Surrogate-model predictions

| Crystal | Functional | Remark | Work of separation [J/m²] |
|---|---|---|---|
| P4/mbm V₃B₂(100)/I4₁/amd CaCrO₄(101) junction | estimated r2SCAN+rVV10 | this method failed a lab check: work of separation | 3.2 |
| P4₂/ncm AuBr(001)/Fm-3m RbCl(100) junction | estimated r2SCAN+rVV10 | - | 0.2 |
| Fm-3m CsF(100)/P4/nmm LaOF(100) junction | estimated r2SCAN+rVV10 | - | 0.5 |
| Pm-3n Nb₃Au(100)/Fm-3m Rb₂TeCl₆(100) junction | estimated r2SCAN+rVV10 | this method failed a lab check: work of separation | 1.6 |
| Pnnm NiSb₂(010)/Pbca HfO₂(010) junction | estimated r2SCAN+rVV10 | this method failed a lab check: work of separation | 0.8 |
| I4/mmm Gd₂BiO₂(001)/I4₁/amd TiO₂(112) junction | estimated r2SCAN+rVV10 | this method failed a lab check: work of separation | 2.6 |
| Pnma TiB(001)/Im-3m Li(110) junction | estimated r2SCAN+rVV10 | - | 2.1 |
| Cu(111) on a KTaO₃(110) (cubic perovskite type) substrate | estimated r2SCAN+rVV10 | this method failed a lab check: a work of adhesion's change between two substrates | 0.9 |